Surrogate-model predictions

With ML-HSE06 hybrid DFT, we obtain for Al replacing Zn complexed with P replacing Zn in zinc telluride (ZnTe) a pair binding energy for E_F at midgap (> 0 is attractive) of 0.36 eV.
Calculations on In replacing Ga complexed with Sb replacing Ga in monoclinic gallium oxide with ML-estimated HSE06 hybrid DFT yield a pair binding energy for neutral pair from neutral constituents (> 0 is attractive) of 0.03 eV.
Calculations on Br replacing O complexed with Si replacing O in wurtzite beryllium oxide with ML-estimated HSE06 hybrid DFT yield a pair binding energy for (Br_O-Si_O) (q = +7) from Br_O (q = +1) + Si_O (q = +6) (> 0 is attractive) of -2.74 eV.
With ML-estimated HSE06 hybrid DFT, we obtain for Se replacing O complexed with Ti replacing Ge in alpha-quartz germanium dioxide in P3_121, trigonal (remark: shallow levels aren't counted) a (+4/+3) CTL above the VBM of 0.19 eV.
With ML-predicted HSE06 hybrid DFT, we obtain for Y replacing W complexed with Zn replacing W in 2H-tungsten disulfide in P6_3/mmc, hexagonal (remark: shallow levels aren't counted) a (−1/−2) CTL below the CBM of 0.7 eV.
With surrogate HSE06 hybrid DFT, we obtain for Ta replacing Al complexed with Zn replacing Al in theta-alumina a pair binding energy for (Ta_Al-Zn_Al) (q = -1) from Ta_Al (q = 0) + Zn_Al (q = -1) (> 0 is attractive) of 0.19 eV.
With estimated r2SCAN meta-GGA, we obtain for interstitial Sb (Sb_i) diffusion in silicon (Si) (triply positive) a migration barrier of 1.49 eV.
Calculations on Ta replacing Ga complexed with Ta replacing In in IGZO (InGaZnO4) in P2/m, monoclinic (alloy in an ordered configuration) with estimated HSE06 hybrid DFT yield a pair binding energy for (Ta_Ga-Ta_In) (q = +4) from Ta_Ga (q = +2) + Ta_In (q = +2) (> 0 is attractive) of -0.8 eV.
With estimated HSE06 hybrid DFT, we obtain for interstitial In (In_i) diffusion in hafnium oxide (HfO2) in Pca2_1, orthorhombic (polar orthorhombic, triply positive) a migration barrier of 2.29 eV.
Calculations on Sr replacing Ga complexed with Te replacing Sb in gallium antimonide (GaSb) with estimated HSE06 hybrid DFT yield a pair binding energy for E_F at midgap (> 0 is attractive) of 0.55 eV.
With ML-predicted HSE06 hybrid DFT, we obtain for W replacing Ga complexed with interstitial Li in gallium nitride (GaN) a pair binding energy for (W_Ga-Li_i) (q = +2) from W_Ga (q = +1) + Li_i (q = +1) (> 0 is attractive) of -0.28 eV.
Calculations on interstitial Si (Si_i) diffusion in aluminum arsenide (AlAs) (doubly negative) with ML-predicted r2SCAN meta-GGA yield a migration barrier of 0.99 eV.
Calculations on vacancy-mediated Te diffusion on the O sublattice in magnesium oxide (MgO) (doubly negative) with ML-HSE06 hybrid DFT yield a migration barrier of 5.08 eV.
Calculations on C replacing O complexed with In replacing Zn in zinc oxide (ZnO) with ML-HSE06 hybrid DFT (remark: shallow levels aren't counted) yield a (+5/+3) CTL above the VBM of 0.04 eV.
With surrogate HSE06 hybrid DFT, we obtain for Te replacing As complexed with Zr replacing Ga in gallium arsenide (GaAs) (remark: shallow levels aren't counted) a (+2/0) CTL above the VBM of 1.2 eV.
Calculations on Ga replacing C complexed with S replacing C in 4H-silicon carbide with surrogate HSE06 hybrid DFT (remark: shallow levels aren't counted) yield a (+2/+1) CTL below the CBM of 2.67 eV.
With estimated HSE06 hybrid DFT, we obtain for Zr on In's site next to interstitial Na in zinc-blende InP in F-43m a pair binding energy for E_F at the CBM (> 0 is attractive) of -0.32 eV.
Calculations on B replacing Si complexed with Fe replacing Si in quartz (silica) in P3_221, trigonal with ML-estimated HSE06 hybrid DFT (remark: shallow levels aren't counted) yield an acceptor ionization energy (0/−1) of 2.29 eV.
Calculations on vacancy-mediated N diffusion on the Nb sublattice in niobium (Nb) with estimated r2SCAN meta-GGA yield a migration barrier of 1.26 eV.
Calculations on Ni on La's site next to interstitial O in hexagonal La2O3 in P-3m1 with ML-predicted HSE06 hybrid DFT (remark: shallow levels aren't counted) yield a (−4/−5) CTL above the VBM of 4.55 eV.
With surrogate HSE06 hybrid DFT, we obtain for interstitial S (S_i) diffusion in carbon (C) in Fd-3m, cubic (diamond-cubic, doubly positive) a migration barrier of 2.28 eV.
With estimated HSE06 hybrid DFT, we obtain for Al replacing Sr complexed with C replacing Sr in antiferrodistortive strontium titanate (remark: shallow levels aren't counted) a (+5/+4) CTL below the CBM of 3.16 eV.
With estimated HSE06 hybrid DFT, we obtain for Ga replacing O complexed with Sr replacing Zr in monoclinic zirconia in P2_1/c, monoclinic (remark: shallow levels aren't counted) a (−2/−3) CTL above the VBM of 3.8 eV.
With ML-HSE06 hybrid DFT, we obtain for Al replacing Mo complexed with Si replacing Mo in 2H-molybdenum disulfide in P6_3/mmc, hexagonal (remark: shallow levels aren't counted) a (−1/−2) CTL above the VBM of 0.46 eV.